Predictions of a model fitted to DFT for possibly hypothetical materials.

| formula | functional | remark | electron barrier from the first layer into the second [eV] |
|---|---|---|---|
| In0.5625Ga0.4375As0.9375P0.0625/In0.5625Al0.4375As0.5Sb0.5 on InP(001) | ML-HSE06+SOC | this method failed a lab check | 0.71 |
| junction between AlAs$_{0.5}$P$_{0.5}$ and Al$_{0.625}$Ga$_{0.375}$Sb grown on GaAs(001) | ML-HSE06+SOC | this method failed a lab check | 0.15 |
| junction between In$_{0.75}$Ga$_{0.25}$P and MgS$_{0.375}$Se$_{0.3125}$Te$_{0.3125}$ grown on GaP$_{0.375}$Sb$_{0.625}$(110) | ML-HSE06+SOC | this method failed a lab check | 0.89 |
| junction between In$_{0.6875}$Ga$_{0.3125}$As and In$_{0.625}$Al$_{0.375}$P grown on GaSb(001) | ML-HSE06+SOC | this method failed a lab check | 0.88 |